Estimates for ideal, clean interfaces

At the ML-estimated r2SCAN+rVV10 level, K2Se (111) deposited on PtF4 (010) shows a work of separation of 1.8 J/m².
At the ML-estimated r2SCAN+rVV10 level, PtGe2 (110) deposited on Ba2ZnO3 (001) (remark: this method failed a lab check: work of separation) shows a work of separation of 1.06 J/m².
According to ML-estimated r2SCAN+rVV10, Li3N (10-10) deposited on Ga2AsP (100) [zincblende (110)] has a work of separation of 1.37 J/m².
At the ML-estimated r2SCAN+rVV10 level, YB4 (100) deposited on AgCd2GaS4 (100) (remark: this method failed a lab check: work of separation) shows a work of separation of 1.96 J/m².